A dilute Mg dopant in hexagonal Zr (space group #194) was studied in ML-r²SCAN, where its solution energy referenced to the solute's elemental chemical potential equals 0.23 eV.